crystal & space group & system & method & remark & result \\
\hline
ScMoN$_{2}$ (scandium molybdenum nitride) & P6$_{3}$/mmc & Sc–Mo exchange defect, charge: 0 & ML-r2SCAN meta-GGA & - & energy cost of swapping two nearby atoms 0.50 eV \\
SbSe$_{2}$ & C2/m & N substituting for Se (NSe), under the most favorable growth conditions for the defect & ML-r2SCAN+rVV10 with HSE06 band edges & further charges may be stable & defect formation energy with E$_{F}$ halfway between the VBM and CBM 2.91 eV \\
Ga2Al2As2O9 & Pbam & V on As's site & ML-HSE06 hybrid DFT & further charges may be stable & acceptor ionization energy (0/1-) 3.85 eV \\
P63/mmc Ti2InN(0001) on Fd-3m Ge(100), fit 2 & - & - & ML-r2SCAN+rVV10 & this method failed a lab check & interface separation energy 3.43 J/m^2 \\
CaAlGa$_{4}$O$_{10}$ (calcium aluminum gallium oxide) & P4/ncc & - & ML-r2SCAN+U & without LO-TO splitting & highest phonon wavenumber at q = 0 (without LO–TO splitting) 931 cm^-1 \\
hexagonal CdSe (10-10) grown on tetragonal ScVO$_{4}$ (100) & - & - & ML-r2SCAN+rVV10 with HSE06 band edges & - & band offset VBM(CdSe) − VBM(ScVO$_{4}$) 2.89 eV \\
rhodium vanadate (RhVO$_{4}$) & I4$_{1}$/amd & Mo substituting for vanadium (Mo$_{V}$) & ML-DD-RSH-CAM & further charges may be stable & trap level E$_{t}$ − E$_{v}$ (1+/0) 2.30 eV \\
LaYTa$_{11}$Zn$_{4}$Ir$_{8}$ & Pmn2$_{1}$ & - & ML-r2SCAN meta-GGA & - & modulus of rigidity 76 GPa \\
Mo$_{2}$N$_{3}$ (molybdenum nitride) & P6$_{3}$/mmc & - & ML-r2SCAN meta-GGA & - & modulus of rigidity 168 GPa \\
Sr$_{4}$CdO$_{5}$ (strontium cadmium oxide) & R-3m & - & ML-r2SCAN meta-GGA & - & r2SCAN-BTE orientationally averaged lattice thermal conductivity at 300 K in the isotopically pure limit 3.8 W/m-K \\
Au5Sn on CdS(000-1) & - & - & ML-r2SCAN with HSE06 band edges & this method failed a lab check & electron injection barrier 0.44 eV \\
MoSi$_{2}$N$_{4}$ monolayer contacted by Td-WTe$_{2}$ & - & - & ML-r2SCAN+rVV10 with HSE06 band edges & this method failed a lab check & electron injection barrier 0.95 eV \\
HfSiO$_{4}$ (100) (zircon structure)–Ti (0001) interface & - & - & ML-r2SCAN+rVV10 with HSE06 band edges & - & electron injection barrier 2.26 eV \\
WB (110) (α-MoB structure)–Re (0001) interface & - & - & ML-r2SCAN+rVV10 & this method failed a lab check & work of interfacial separation per unit area 4.81 J/m^2 \\
Ag & P63/mmc & dilute Cu solute & ML-r2SCAN meta-GGA & - & impurity solution energy relative to its pure element 0.44 eV \\
interface of MgTe with Hg$_{0.6875}$Cd$_{0.3125}$S$_{0.0625}$Te$_{0.9375}$ on MgTe(001) & - & - & ML-HSE06 with spin–orbit coupling & this method failed a lab check & band offset VBM(MgTe) − VBM(Hg$_{0.6875}$Cd$_{0.3125}$S$_{0.0625}$Te$_{0.9375}$) -0.99 eV \\